ML-DFT-r2SCAN gives tetragonal GaCoPt6 in P4/mmm (remark: probably metallic, and in good metals electrons carry most of the heat) a minimum lattice thermal conductivity of 0.81 W/(m K).